| Formula | Space group | Theory | Remark | Highest-frequency Γ mode without LO–TO splitting [cm-1] |
|---|---|---|---|---|
| Mg3Ti5Al2Ga7Sn6 | Pm | ML-r2SCAN | without LO-TO splitting | 309 |
| CaO8SrY4 | Imm2 | ML-r2SCAN | without LO-TO splitting | 586 |
| As7Bi9Mg22Zn2 | R-3 | ML-r2SCAN | without LO-TO splitting | 294 |
| MnSe8Y4Zn | F-43m | ML-r2SCAN | without LO-TO splitting | 237 |
| BeH4KLi | P6_3 | ML-r2SCAN | without LO-TO splitting | 1824 |
| yttrium oxyiodide | P4/nmm | ML-r2SCAN | without LO-TO splitting | 520 |
| ditellurium pentoxide | Pmmn | ML-r2SCAN+U+rVV10 | without LO-TO splitting | 842 |
| Ba3MgO6Pt | R-3c | ML-r2SCAN | without LO-TO splitting | 597 |
| Mg2P2Sr | P-3m1 | ML-r2SCAN+rVV10 | without LO-TO splitting | 326 |
| magnesium selenide | P6_3/mmc | ML-r2SCAN | without LO-TO splitting | 315 |
| silver neptunyl(V) selenite | P2_1/c | ML-r2SCAN | without LO-TO splitting | 852 |
| AuH10C10Ta2O2At | C2 | ML-r2SCAN+rVV10 | without LO-TO splitting | 3287 |
| Ag8Sn3GePb4Se4S12 | P-1 | ML-r2SCAN | without LO-TO splitting | 351 |
| Mg3O4V | Pm-3m | ML-r2SCAN+U | without LO-TO splitting | 555 |
| BaBAsO4 | Pnma | ML-r2SCAN+rVV10 | without LO-TO splitting | 1265 |
| LiScTe2 | P-3m1 | ML-r2SCAN+rVV10 | without LO-TO splitting | 291 |
| Li9Na3O20W6 | Pnc2 | ML-r2SCAN | without LO-TO splitting | 848 |
| Fe3O13P3Sr | P2_1/m | ML-r2SCAN+U | without LO-TO splitting | 1186 |
| Al5NaSe8 | P-42m | ML-r2SCAN+rVV10 | without LO-TO splitting | 437 |
| S16SrZn15 | Pm | ML-r2SCAN | without LO-TO splitting | 359 |
| Mg2AsN3 | Cmc21 | ML-HSE06 | without LO-TO splitting | 856 |
| Hf10Si6B | Cmcm | ML-r2SCAN | without LO-TO splitting | 515 |
| N2Sc9Ti3 | P4/nmm | ML-r2SCAN | without LO-TO splitting | 456 |
| GdMgB5O10 | P21/m | ML-r2SCAN | without LO-TO splitting | 1391 |
| Ir3S4O2F3 | C2/c | ML-r2SCAN+U | without LO-TO splitting | 822 |
| Ba2Na2O9Te2 | P6_3/mmc | ML-r2SCAN | without LO-TO splitting | 775 |
| CuGaNi2 | Fm-3m | ML-r2SCAN | without LO-TO splitting | 260 |
| Bi10O26Se5Zr2 | P321 | ML-r2SCAN | without LO-TO splitting | 803 |
| PrRbSe3Zn | Cmcm | ML-HSEsol | without LO-TO splitting | 230 |
| Pt4Sc | I4/m | ML-r2SCAN | without LO-TO splitting | 226 |
| InGe | P21/c | ML-r2SCAN | without LO-TO splitting | 226 |
| AsMn8Na8P7 | P4/nmm | ML-r2SCAN | without LO-TO splitting | 338 |